Properties predicted by machine learning for materials that may not exist (not calculations):

ML-r2SCAN with HSE06's shift gives amorphous Al45Zr27La14Au14 oxynitride with 45% N (remark: a learned potential made the glass; this method failed a lab check) an estimated Tauc gap of 3.36 eV.
ML-r2SCAN+rVV10 gives La4CuTe2Se (P2/m, no. 10) a plasma frequency of 2.24 eV.
ML-r²SCAN gives La2Ru4CuAl3 (P-4m2, no. 115) an estimated band gap of 0.00 eV.
ML-r2SCAN+rVV10 predicts that CuPd(110) on AlN(11−20) (wurtzite structure) (remark: this method failed a lab check) has a work of separation of 2.12 J/m².
ML-r2SCAN+U+rVV10 gives FeBSb2O6 (C2/c) (at 300 K) an isotopically pure lattice thermal conductivity of 2.62 W/(m K).
ML-r²SCAN predicts that Mo4PtGe5 (Pnnm, no. 58) has a shear modulus of 89 GPa.
ML-r2SCAN with hybrid band edges gives the Si0.7La0.3O1.85/GaN interface (remark: a learned potential made the glass; this method failed a lab check) an electron barrier of 3.33 eV.
ML-r2SCAN with HSE06 band edges gives Al on Hf's site in HfSnSi2O7 (C2) (in the growth that favours it most) (remark: further charges may be stable) a formation energy with Fermi level in mid gap of 0.29 eV.
ML-r2SCAN+rVV10 predicts that the IrTe2/1L h-BN contact has a unrelaxed work of separation of 0.25 J/m².
ML-r²SCAN predicts that a-TiO2-SiO2-La2O3-Nb2O5 (28.1 mol% SiO2, 7.3 mol% La2O3 and 5.1 mol% Nb2O5, balance TiO2) (remark: a learned potential made the glass) has a static dielectric constant of 18.6.
ML-r2SCAN+U predicts that ZnMgO3 (C2/c) (remark: without LO-TO splitting) has a top optical phonon of 891 cm-1.
ML-HSE06 + spin-orbit coupling gives an In0.5Al0.375Ga0.125As/GaSb0.6875As0.3125 heterostructure, pseudomorphic on InAs(110) (remark: this method failed a lab check) a hole barrier from the first layer into the second of -0.60 eV.
ML-r2SCAN+U and HSE06 gives BaCaMn2O5 (P4/mmm, no. 123) a static permittivity of 16.4.
ML-r2SCAN, quasi-harmonic to first order predicts that Mn2MoSe4 (P1, no. 1) has a mean linear thermal expansion at 300 K by r2SCAN of 13.3 10⁻⁶/K.
ML-r2SCAN+rVV10 gives amorphous In76Ga18B6 oxide (remark: a learned potential made the glass) a Young's modulus of 107 GPa.
ML-r²SCAN predicts that a crystalline MoZrN2/HfSiO4 stack (remark: a learned potential made the glass; this method failed a lab check) has an effective work function of 3.83 eV.